According to ML-HSE06, Ga-site Mn in Sr$_{6}$Ga$_{2}$Sn$_{4}$O$_{7}$ (Pc, monoclinic) (remark: further charges may be stable) has a charge-state transition level (0/-) referenced to the VBM of 0.41 eV.
At the ML-r²SCAN with HSE06 band edges level, Mg on Y's site in YTiBO5 (C2/c) (remark: further charges may be stable) shows a charge-state transition level (0/-) referenced to the VBM of 1.08 eV.
According to ML-r²SCAN+rVV10 with HSE06 band edges, a Zr vacancy in K$_{3}$Ac$_{3}$ZrS$_{8}$ (R$\bar{3}$m, rhombohedral) (remark: further charges may be stable) has a charge-state transition level (0/-) referenced to the VBM of 1.52 eV.
According to ML-HSE06, Ba on S's site in BaMnGe2S6 (C2/c) (remark: further charges may be stable) has a charge-state transition level (0/-) referenced to the VBM of 1.85 eV.
According to ML-HSE06, O on Te's site in LaSc7Te12 (I213) (remark: further charges may be stable) has a charge-state transition level (0/-) referenced to the VBM of 1.23 eV.
At the ML-r²SCAN with HSE06 band edges level, Si-site Mg in Sb$_{12}$SiO$_{20}$ (I23, cubic) (remark: further charges may be stable) shows a charge-state transition level (0/-) referenced to the VBM of 0.38 eV.
According to ML-r²SCAN+rVV10 with HSE06 band edges, Cu on Cd's site in Cu2CdGeTe4 (I-42m) (remark: further charges may be stable) has a charge-state transition level (0/-) referenced to the VBM of 0.01 eV.
According to ML-r²SCAN+rVV10 with HSE06 band edges, a Se-on-Er antisite in ErAlSe$_{3}$ (Cmc2$_{1}$, orthorhombic) (remark: further charges may be stable; 4f levels left out) has a charge-state transition level (0/-) referenced to the VBM of 1.04 eV.
According to ML-r²SCAN with HSE06 band edges, a P vacancy in Tm$_{2}$MgGa$_{4}$Te$_{4}$P$_{4}$O (R3m, rhombohedral) (remark: further charges may be stable; 4f levels left out) has a charge-state transition level (0/-) referenced to the VBM of 0.58 eV.
At the ML-DD-RSH-CAM level, Se vacancy in Mg3GeSe2S3 (R-3) (remark: further charges may be stable) shows a charge-state transition level (0/-) referenced to the VBM of 2.72 eV.
According to ML-r²SCAN with HSE06 band edges, O-site N in Cu$_{4}$O(AsO$_{4}$)$_{2}$ (P2$_{1}$/c, monoclinic) (remark: further charges may be stable) has a charge-state transition level (0/-) referenced to the VBM of 1.79 eV.
According to ML-HSE06, Y on Ti's site in TiO2 (P42/mnm) (remark: further charges may be stable) has a charge-state transition level (0/-) referenced to the VBM of 0.23 eV.